Estimates for ideal, clean interfaces

When a hexagonal Re(10$\bar{1}$1)/orthorhombic ZrGe(001) stack is calculated with estimated r2SCAN+rVV10, the ideal work of separation is 3.97 J/m2.